Approximate values from a learned model for real and hypothetical materials (not first-principles results).

With ML-HSE06, we obtain for Th2S3 (R-3m) a predicted electronic band gap of 0.0 eV.

Calculations on Cs2Ta2O3F6 (P212121) with ML-HSE06 yield a predicted electronic band gap of 5.9 eV.

Calculations on ZnBeBr4 (Pnma) with ML-HSE06 yield a predicted electronic band gap of 5.3 eV.

Calculations on Rb3Ag3SrBr8 (R-3m) with ML-HSE06 yield a predicted electronic band gap of 4.0 eV.

Calculations on Pb2Ti2O5 (Imma) with ML-HSE06 yield a predicted electronic band gap of 0.0 eV.

Calculations on Rb3NaAl2Ag2As4 (Pm) with ML-HSE06 yield a predicted electronic band gap of 1.0 eV.

With ML-HSE06, we obtain for Li3PSe4 (P-43m) a predicted electronic band gap of 2.4 eV.

With ML-HSE06, we obtain for Sc3AlCr4N8 (P31m) a predicted electronic band gap of 2.0 eV.

Calculations on Zn15HgTe8S8 (C2) with ML-HSEsol yield a predicted electronic band gap of 2.1 eV.

Calculations on BiCr2HfO8 (P4mm) with ML-HSE06 yield a predicted electronic band gap of 0.2 eV.

Calculations on Hf6Ni6Bi9As (P1) with ML-HSE06 yield a predicted electronic band gap of 0.2 eV.

Calculations on SrMg5As4 (P-3m1) with ML-HSE06 yield a predicted electronic band gap of 1.6 eV.

Calculations on Rb4Ti3Tl2O9 (R-3) with ML-DD-r²SCANH with spin-orbit coupling yield a predicted electronic band gap of 5.3 eV.

With ML-HSE06, we obtain for CdZn(SCN)4 (I-4) a predicted electronic band gap of 4.7 eV.

Calculations on SrCaSc2O5 (Cmcm) with ML-DD-RSH-CAM with spin-orbit coupling yield a predicted electronic band gap of 6.1 eV.

Calculations on cadmium(II) selenide (CdSe) (R3m) with ML-HSE06+D3 yield a predicted electronic band gap of 1.6 eV.

With ML-HSE06, we obtain for MnHfSe3 (Ama2) a predicted electronic band gap of 1.5 eV.

With ML-HSE06, we obtain for ZrVO4 (P21/c) a predicted electronic band gap of 2.3 eV.

With ML-HSE06+D3, we obtain for FrRbTe (P4/nmm) a predicted electronic band gap of 2.4 eV.

Calculations on Y6GeSi2Se3 (C2/m) with ML-HSE06 yield a predicted electronic band gap of 0.0 eV.

With ML-HSE06, we obtain for RhCrTa2O8 (Imm2) a predicted electronic band gap of 2.6 eV.

With ML-HSE06, we obtain for CoAgF4 (Pnc2) a predicted electronic band gap of 2.1 eV.

With ML-G0W0 with spin-orbit coupling, we obtain for SrCdH4 (Pnma) a predicted electronic band gap of 4.5 eV.

Calculations on AlMoO3 (P21/m) with ML-HSE06 yield a predicted electronic band gap of 3.0 eV.

Calculations on Ag2ZnOF2 (Cmc21) with ML-GW (G0W0 from HSE06) yield a predicted electronic band gap of 2.7 eV.

With ML-HSE06, we obtain for SiTeS (C2/m) a predicted electronic band gap of 2.0 eV.

Calculations on AuGe(PO4)2 (C2/m) with ML-HSE06 yield a predicted electronic band gap of 2.2 eV.

With ML-HSE06, we obtain for Na2Ba2MoO6 (C2/m) a predicted electronic band gap of 3.8 eV.

With ML-HSE06, we obtain for YMoON2 (P1) a predicted electronic band gap of 0.6 eV.

With ML-HSE06, we obtain for In2Ga3As3Te3 (Cm) a predicted electronic band gap of 0.8 eV.

Calculations on Ni2Si2C3 (I-4m2) with ML-HSE06 yield a predicted electronic band gap of 0.0 eV.

Calculations on YBi22CuAs8Te24 (P1) with ML-HSE06 yield a predicted electronic band gap of 0.1 eV.